Estimates for ideal, clean interfaces

## P63/mmc GaSe(0001) on F-43m GaN(110)
estimated r2SCAN+rVV10 results
work of separation: 0.38 J/m²

## FeF2 (110) (P42/mnm) covered by TiSe (10-10) (P63/mmc)
estimated r2SCAN+rVV10 results
remark: this method failed a lab check: work of separation
work of separation: 1.59 J/m²

## I4/mcm Ta2Ni(211) on Pm-3m ThRh3(111)
estimated r2SCAN+rVV10 results
work of separation: 4.86 J/m²

## CoF2 (110) (P42/mnm) covered by W (110) (Im-3m)
estimated r2SCAN+rVV10 results
remark: this method failed a lab check: work of separation
work of separation: 1.23 J/m²